Q: What does ML-r2SCAN+rVV10 give for a-Ga₀.₁Ge₀.₁₂Te₀.₇₁Se₀.₀₇ (remark: a learned potential made the glass)?
A: The formation energy is 0.0 eV per atom.

Q: What does ML-HSE06 hybrid DFT give for rhombohedral SrZn(CO₃)₂ (R3̄c)?
A: The ε∞ is 2.7.

Task: estimate the ML-r2SCAN meta-GGA result for a neutral vacancy on the cobalt sublattice in tetragonal CoFe₂ (I4/mmm) (Co-rich conditions).
Answer: formation enthalpy 2.3 eV

Q: What does ML-HSE06 + SOC give for Zn0.6875Cd0.3125Se/ZnS0.5Te0.5 on Zn0.875Cd0.125Se(001) (remark: this method failed a lab check)?
A: The conduction band discontinuity ΔEc (positive if higher in ZnS₀.₅Te₀.₅) is 0.7 eV.

Q: What does ML-r2SCAN+rVV10 with HSE06 band edges give for barium-site erbium in orthorhombic BaDyAgSe₃ (Cmcm) (under the most favorable growth conditions for the defect) (remark: further charges may be stable)?
A: The defect formation energy at mid-gap is 1.5 eV.

Task: estimate the ML-HSE06 hybrid DFT result for tetragonal GaZrTaO₆ (P4₂nm).
Answer: formation enthalpy -2.8 eV per atom

Task: estimate the ML-DD-RSH-CAM result for magnesium-site cobalt in orthorhombic Mg₂GaSbN₄ (Pmn2₁) (remark: further charges may be stable).
Answer: charge-state transition level (-/0) referenced to the VBM 3.7 eV

Task: estimate the ML-HSE06 + SOC result for the Zn₀.₆₈₇₅Cd₀.₃₁₂₅Se/Zn₀.₂₅Mg₀.₇₅S₀.₃₇₅Se₀.₆₂₅ heterojunction, pseudomorphic on Zn₀.₈₇₅Cd₀.₁₂₅Se(001) (remark: this method failed a lab check).
Answer: valence band discontinuity ΔEv (positive if higher in Zn₀.₆₈₇₅Cd₀.₃₁₂₅Se) 0.9 eV

Q: What does ML-r2SCAN+rVV10 give for a-Zr₀.₅₆Si₀.₁₈N₀.₂₆ (mass density 2.459 g cm⁻³) (remark: a learned potential made the glass)?
A: The Young's modulus of elasticity is 160 GPa.

Task: estimate the ML-HSE06 hybrid DFT result for rhombohedral Na₄GdRh₃O₈ (R3̄m).
Answer: estimated energy gap 3.0 eV

Task: estimate the ML-r2SCAN+rVV10 result for orthorhombic LaY₂Cd₉As₉ (Pnma).
Answer: CBM effective mass 0.24 mₑ

Task: estimate the ML-r2SCAN with hybrid band edges result for Tm₀.₇Sr₀.₃O₁.₃₅ deposited on 4H-SiC (remark: a learned potential made the glass; this method failed a lab check; 4f levels left out).
Answer: electron injection barrier -0.2 eV